Output of a DFT surrogate for possibly hypothetical materials:

crystal & theory & remark & work of separation [J/m²] \\
\hline
P63/mmc Ta2GaC (0001) on Fm-3m HgF2 (110) & ML-r²SCAN+rVV10 & this method failed a lab check & 4.78 \\